Task: estimate the ML-r²SCAN result for CaMg2Al2N4 in Cm.
Answer: vm 5.8 km s⁻¹

Task: estimate the ML-r²SCAN result for Ba2Cd3Pd7O14 in C2/m.
Answer: vm 2.8 km s⁻¹

Task: estimate the ML-r²SCAN result for CaY2Al5Ni5 in I4/mmm.
Answer: vm 3.1 km s⁻¹

Task: estimate the ML-r²SCAN result for Ca3Sn2N2 in I4/mmm.
Answer: vm 3.6 km s⁻¹

Task: estimate the ML-r2SCAN+rVV10 result for SnGe2S3 in P3m1.
Answer: vm 2.6 km s⁻¹

Q: What does ML-r²SCAN give for Mg4Ti3Mn6Zn3Pb2 in Fm-3m?
A: The vm is 2.7 km s⁻¹.

Q: What does ML-r2SCAN+rVV10 give for Li4P2Se6 in C2/m?
A: The vm is 2.4 km s⁻¹.

Task: estimate the ML-r²SCAN result for NbInO in P4/nmm.
Answer: vm 2.8 km s⁻¹

Q: What does ML-r²SCAN give for VGaIrRh in I4/mcm?
A: The vm is 3.2 km s⁻¹.

Task: estimate the ML-r2SCAN+rVV10 result for BaLa3I3 in I4132.
Answer: vm 1.8 km s⁻¹

Q: What does ML-r²SCAN give for Sc4PbO in C2/c?
A: The vm is 2.9 km s⁻¹.

Task: estimate the ML-r2SCAN+U result for NdMgCrSnO6 in Pc.
Answer: vm 4.2 km s⁻¹

Task: estimate the ML-r²SCAN result for SrRh4Al6 in I-42m.
Answer: vm 3.1 km s⁻¹

Task: estimate the ML-r²SCAN result for Hf6MnP2 in P-62m.
Answer: vm 2.8 km s⁻¹

Task: estimate the ML-r2SCAN+U result for Ra3NiTa2O9 in P-3m1.
Answer: vm 3.3 km s⁻¹

Q: What does ML-r2SCAN+U give for NiCr(AsO4)2 in P21/m?
A: The vm is 3.9 km s⁻¹.